ordered K₀.₂₅Na₀.₇₅AlGeO₄ (space group P2₁)
functional: ML-r²SCAN
elastic shear modulus: 31 GPa